Surrogate-model predictions (not simulated directly).

PbSnO3/PbTiO3 interface on a (001) AgSbO3 substrate by an ML model of a dielectric-dependent hybrid + spin-orbit coupling (remark: this method failed a lab check) -> valence-band edge of PbSnO3 above that of PbTiO3 -0.53 eV
KTaO3/LaScO3 interface on a (001) BaTi0.25Hf0.75O3 substrate by an ML model of a dielectric-dependent hybrid + spin-orbit coupling (remark: this method failed a lab check) -> valence-band edge of KTaO3 above that of LaScO3 0.15 eV
Sr0.5Ca0.5TiO3/SrSn0.25Ti0.75O3 interface on a (001) LaGaO3 substrate by an ML model of a dielectric-dependent hybrid + spin-orbit coupling (remark: this method failed a lab check) -> valence-band edge of Sr0.5Ca0.5TiO3 above that of SrSn0.25Ti0.75O3 0.25 eV
β-(Al0.75In0.25)2O3/β-(Al0.25Ga0.75)2O3 interface on a (−201) β-Ga2O3 substrate by an ML model of a dielectric-dependent hybrid + spin-orbit coupling (remark: this method failed a lab check) -> valence-band edge of β-Al1.5In0.5O3 above that of β-Al0.5Ga1.5O3 -0.03 eV
β-Al0.5In0.25Ga1.25O3/β-Al1.5Ga0.5O3 on β-AlGaO3(−201) by an ML model of a dielectric-dependent hybrid + spin-orbit coupling (remark: this method failed a lab check) -> valence-band edge of β-Al0.5In0.25Ga1.25O3 above that of β-Al1.5Ga0.5O3 0.63 eV
KTa0.5Sb0.5O3/Sr0.5Pb0.5TiO3 on KTaO3(001) by an ML model of a dielectric-dependent hybrid + spin-orbit coupling (remark: this method failed a lab check) -> valence-band edge of KTa0.5Sb0.5O3 above that of Sr0.5Pb0.5TiO3 -1.43 eV
β-AlIn0.5Ga0.5O3/β-Al0.5Ga1.5O3 on β-Ga2O3(010) by an ML model of a dielectric-dependent hybrid + spin-orbit coupling (remark: this method failed a lab check) -> valence-band edge of β-AlIn0.5Ga0.5O3 above that of β-Al0.5Ga1.5O3 -0.12 eV
β-(Al0.25Ga0.75)2O3/β-Al0.75In0.25GaO3 interface on a (010) β-In0.5Ga1.5O3 substrate by an ML model of a dielectric-dependent hybrid + spin-orbit coupling (remark: this method failed a lab check) -> valence-band edge of β-Al0.5Ga1.5O3 above that of β-Al0.75In0.25GaO3 0.09 eV
Sr0.5Ca0.5SnO3/YAl0.5Lu0.5O3 interface on a (001) CaHfO3 substrate by an ML model of a dielectric-dependent hybrid + spin-orbit coupling (remark: this method failed a lab check) -> valence-band edge of Sr0.5Ca0.5SnO3 above that of YAl0.5Lu0.5O3 -1.07 eV
BiScO3/KNbO3 interface on a (001) SrTiO3 substrate by an ML model of a dielectric-dependent hybrid + spin-orbit coupling (remark: this method failed a lab check) -> valence-band edge of BiScO3 above that of KNbO3 0.90 eV
PbZrO3/CaSnO3 on BiScO3(001) by an ML model of a dielectric-dependent hybrid + spin-orbit coupling (remark: this method failed a lab check) -> valence-band edge of PbZrO3 above that of CaSnO3 1.54 eV
SrSn0.25Ti0.75O3/KTaO3 on LaScO3(001) by an ML model of a dielectric-dependent hybrid + spin-orbit coupling (remark: this method failed a lab check) -> valence-band edge of SrSn0.25Ti0.75O3 above that of KTaO3 0.13 eV